This document contains no calculations or measurements, only machine-learned estimates of what each named method would give. Some random noise has been added.

The surrogate HSE06 hybrid DFT value of the binding energy (positive if they attract) (between neutral defects) for a vacancy of Ga next to interstitial Ni in zinc-blende GaSb (F-43m) is about 2.55 eV.
In this work, the binding energy (isolated defects minus complex) for neutral defects for a pair made of an In substitutional on B and a Te substitutional on As (InB–TeAs) in cubic BAs at the surrogate HSE06 hybrid DFT level is about 0.9 eV.
Based on surrogate HSE06 hybrid DFT, the binding energy of the complex (neutral pair from neutral constituents, energy cost of separating the pair) for a Si–vacancy defect pair (Si$_\text{Be}$–V$_\text{O}$) in bromellite (beryllia) is estimated at 0.78 eV.
With the surrogate HSE06 hybrid DFT functional, the binding energy of the complex (positive means attraction) for neutral pair from neutral constituents for antimony incorporated on the oxygen sublattice complexed with chromium in an interstitial position in indium gallium zinc oxide (P2/m, no. 10, long-range-ordered alloy) works out to 2.0 eV.
At the surrogate HSE06 hybrid DFT level, the pairing energy for neutral defects (positive = bound) for a complex of Ta in an interstitial position and Co in an interstitial position in 2H-molybdenum disulfide (P6_3/mmc) is 1.6 eV.
The surrogate HSE06 hybrid DFT prediction for the E_bind (neutral pair from neutral constituents, isolated defects minus complex) of a vacancy of O next to vanadium on Ti's site in rutile TiO2 (P42/mnm) is 0.05 eV.
The surrogate HSE06 hybrid DFT number for the pair binding energy (positive means attraction) for neutral defects of the Ag–Co complex (Agᵢ–Co(Ti)) in anatase (TiO₂) is 3.2 eV.
Within the surrogate HSE06 hybrid DFT approximation, the binding energy (positive if they attract) (between neutral defects) for an O monovacancy neighboring a Si dopant on a Sn site (VO–SiSn) in α-tin monoxide (P4/nmm) takes the value 0.5 eV.
Surrogate HSE06 hybrid DFT binding energy of the complex (neutral defects, energy cost of separating the pair) for a complex of a Ba dopant on a Cu site and vanadium at an interstitial site in cuprite dicopper oxide: 1.46 eV.
As for Co incorporated on the B sublattice adjacent to Au in an interstitial position in h-boron nitride, the binding energy (positive if they attract) (between neutral defects) with surrogate HSE06 hybrid DFT comes out at 2.04 eV.
The value we adopt for the surrogate HSE06 hybrid DFT Eb (neutral defects, positive if bound) of a complex of interstitial O and Cr incorporated on the Cd sublattice in cubic CdTe is 2.99 eV.
Property: E_bind (neutral pair from neutral constituents, positive = bound); system: interstitial Mo next to interstitial Zr in 3C-SiC (F-43m); surrogate HSE06 hybrid DFT value: 3.5 eV.
Surrogate HSE06 hybrid DFT predicts the pair binding energy for neutral pair from neutral constituents (positive = bound) for a fluorine interstitial defect paired with an arsenic atom occupying an oxygen lattice site in HfZrO4 (#7, alloy in an ordered configuration) to be 0.6 eV.
Surrogate HSE06 hybrid DFT puts the E_bind (positive if bound) for neutral defects for In at the B position adjacent to the Na interstitial in cubic boron monoarsenide (F-43m, cubic) at 1.18 eV.
The pair dissociation energy (energy needed to split the neutral pair into isolated neutral defects) for an adsorbed ruthenium atom paired with gold occupying one Mo site at nearest-neighbour distance in 1L MoS2, according to surrogate HSE06 hybrid DFT, is 3.84 eV.
Within the surrogate HSE06 hybrid DFT approximation, the binding energy (positive if they attract) (between neutral defects) for interstitial Ag next to interstitial Ni (Ag_i–Ni_i) in MgO takes the value 1.88 eV.
As for the complex formed by a substitutional boron impurity at the aluminum site and interstitial niobium in zinc-blende AlAs (No. 216), the binding energy (positive if they attract) (between neutral defects) with surrogate HSE06 hybrid DFT comes out at about 1.1 eV.
Evaluating the association energy (neutral pair from neutral constituents, positive if bound) for the Pt_i-O_N associate in AlN with surrogate HSE06 hybrid DFT gives about 1.7 eV.
